At the ML-r²SCAN level, Mn₂Ni₃Rh₂ (C2/m) shows a transport spin polarization of 28 %.
At the ML-r²SCAN level, Au₃Ni₂Zn (R32) shows a transport spin polarization of 41 %.